1. Al2SnO4 (Cmm2), T = 300 K: ML-r2SCAN 50% quantile of the κL-weighted phonon frequency distribution 50 1/cm
2. Rb4MgBr6 (R-3c), T = 300 K: ML-r2SCAN+rVV10 50% quantile of the κL-weighted phonon frequency distribution 24 1/cm
3. GaCrSiO5 (Pnma), T = 300 K: ML-r2SCAN 50% quantile of the κL-weighted phonon frequency distribution 71 1/cm
4. KRbTeSeS6 (Pm), at 300 K: ML-r2SCAN+rVV10 50% quantile of the κL-weighted phonon frequency distribution 27 1/cm
5. chalcopyrite AgAlTe2, T = 300 K: ML-r2SCAN+rVV10 50% quantile of the κL-weighted phonon frequency distribution 21 1/cm
6. Ba2Tb2Al2Co2O15 (P-1), T = 300 K: ML-r2SCAN 50% quantile of the κL-weighted phonon frequency distribution 54 1/cm
7. SnGeOF2 (C2/m), T = 300 K: ML-r2SCAN+rVV10 50% quantile of the κL-weighted phonon frequency distribution 35 1/cm
8. Na14Mg4GeO13 (Imm2), T = 300 K: ML-r2SCAN 50% quantile of the κL-weighted phonon frequency distribution 59 1/cm
9. Zn2Sn2SbAs3 (C2), T = 300 K: ML-r2SCAN 50% quantile of the κL-weighted phonon frequency distribution 36 1/cm
10. Ca3In6SiS14 (Fdd2), T = 300 K: ML-r2SCAN+rVV10 50% quantile of the κL-weighted phonon frequency distribution 27 1/cm
11. CrGeTe3 (R-3), T = 300 K: ML-r2SCAN+rVV10 50% quantile of the κL-weighted phonon frequency distribution 37 1/cm
12. La2InGe2BiS9 (P21/c), T = 300 K: ML-r2SCAN 50% quantile of the κL-weighted phonon frequency distribution 26 1/cm